# Approximate values from a learned model for materials that may not exist (not simulated directly)

Formula & Space group & Case & Theory & Remark & Result \\
\hline
TiScGaO$_5$ & Amm2 & - & ML-r2SCAN meta-GGA & - & incompressibility 181 GPa \\
a-Al-La-Ca-Si-O-N (cation ratio Al:La:Ca:Si = 74:10:9:7, N/(N+O) = 0.55) & - & - & ML-r2SCAN meta-GGA & a learned potential made the glass & total dielectric constant (electronic + ionic) 12.0 \\
dibismuth trimolybdenum dodecaoxide & Pbcn & - & ML-r2SCAN meta-GGA & - & ion-clamped dielectric constant 4.02 \\
amorphous Ge37B31Si24K8 oxide & - & - & ML-r2SCAN with HSE06's shift & a learned potential made the glass; this method failed a lab check & predicted Tauc optical gap 5.63 eV \\
Mg5BiSb2 & Immm & - & ML-r2SCAN+rVV10 & - & formation enthalpy -0.30 eV/atom \\
Mg$_3$YAs$_3$ & Pnma & - & ML-r2SCAN meta-GGA & - & effective mass of holes 0.48 m_0 \\
amorphous Ge0.6Ca0.4O1.16N0.29 on GaN & - & - & ML-r2SCAN with hybrid band edges & a learned potential made the glass; this method failed a lab check & conduction band offset (Ge$_{0.6}$Ca$_{0.4}$O$_{1.16}$N$_{0.29}$ minus GaN) 1.03 eV \\
YAl3(BO3)4 & R32 & Mg on Y's site & ML-HSE06 hybrid DFT & further charges may be stable & (1−/0) CTL above the VBM 0.70 eV \\
arsenic trisulfide & P$\bar{1}$ & Ge$_{\mathrm{As}}$ defect & ML-HSE06 hybrid DFT & further charges may be stable & (1−/0) CTL above the VBM 0.92 eV \\
a-HfMgZrGaO$_x$ (Hf:Mg:Zr:Ga = 62:17:15:6) & - & - & ML-r2SCAN+rVV10 & a learned potential made the glass & modulus of elasticity in tension 144 GPa \\
MoSc$_2$O$_6$ & P4$_2$/mnm & Sc_Mo + Mo_Sc antisite pair, charge: 0 & ML-r2SCAN meta-GGA & - & defect formation energy E$_{form}$ of a closely spaced antisite pair 0.94 eV \\
Sn$_4$In$_9$S$_{17}$ & Pbam & - & ML-r2SCAN meta-GGA & - & predicted band-gap energy 0.00 eV \\